Machine-learning estimates, not calculations

Compound; Space group; System; Method; Remark; Result
rutile SnO2; -; F interstitial adjacent to a C interstitial; surrogate HSE; shallow levels aren't counted; (3+/+) level relative to the valence band maximum 2.02 eV
alpha-quartz SiO2; P3_221, no. 154; Li interstitial adjacent to a Cu interstitial; ML-estimated HSE; shallow levels aren't counted; (0/2-) level relative to the valence band maximum 7.76 eV
2H-AlN; -; substitutional Sb on the Al site adjacent to substitutional Fe on the Al site; ML-estimated HSE; shallow levels aren't counted; (+/0) level relative to the valence band maximum 4.01 eV
zincite (ZnO); -; substitutional Sn on the Zn site adjacent to substitutional Fe on the Zn site; ML-estimated HSE; shallow levels aren't counted; (2+/+) level relative to the valence band maximum 2.33 eV
monoclinic Ga2O3; -; O interstitial adjacent to substitutional Zn on the Ga site; ML-estimated HSE; shallow levels aren't counted; (0/-) level relative to the valence band maximum 2.09 eV
zinc-blende ZnSe; F-43m; C on Zn's site next to Li on Zn's site; ML-HSE; shallow levels aren't counted; (+/-) level relative to the valence band maximum 1.66 eV
MgO; Fm-3m, no. 225; Be interstitial adjacent to substitutional B on the Mg site; ML-predicted HSE; shallow levels aren't counted; (3+/+) level relative to the valence band maximum 3.89 eV
diamond cubic Si; -; Lu substitutional adjacent to an Al substitutional; ML-predicted HSE; shallow levels aren't counted; (+/0) level relative to the valence band maximum 0.18 eV
hexagonal La2O3; P-3m1; C on La's site next to a vacancy of La; surrogate HSE; shallow levels aren't counted; (2-/4-) level relative to the valence band maximum 4.37 eV
o-HfO2; Pca2_1, no. 29; N interstitial adjacent to substitutional S on the O site; ML-estimated HSE; shallow levels aren't counted; (7+/5+) level relative to the valence band maximum 0.68 eV
alpha-quartz GeO2; P3121; N on O's site next to S on O's site; ML-estimated HSE; shallow levels aren't counted; (2+/+) level relative to the valence band maximum 1.32 eV
wurtzite GaN; -; vanadium interstitial adjacent to a H interstitial; surrogate HSE; shallow levels aren't counted; (4+/3+) level relative to the valence band maximum 0.78 eV
4H-SiC; P6_3mc, no. 186; substitutional F on the C site adjacent to substitutional F on the C site; ML-HSE; shallow levels aren't counted; (0/-) level relative to the valence band maximum 3.11 eV
cuprite (Cu2O); -; substitutional Zn on the Cu site adjacent to substitutional S on the O site; ML-predicted HSE; shallow levels aren't counted; (+/0) level relative to the valence band maximum 1.52 eV
ZB GaAs; -; Li interstitial adjacent to substitutional Hf on the Ga site; ML-HSE; shallow levels aren't counted; (2+/0) level relative to the valence band maximum 1.22 eV
diamond-cubic Ge; -; Sb substitutional adjacent to a C substitutional; ML-predicted HSE; shallow levels aren't counted; (+/0) level relative to the valence band maximum 0.64 eV